Calculated results with some random noise added

formula; case; theory; result
monoclinic HfO2; nearest-neighbour configuration of In occupying one Hf site and the In-on-Hf substitution; approximate HSE06; binding energy of the pair in charge state -2 -0.01 eV
silicon; extra, interstitial H atom paired with an extra, interstitial N atom; approximate HSE06; binding energy (Fermi level at mid-gap) 2.12 eV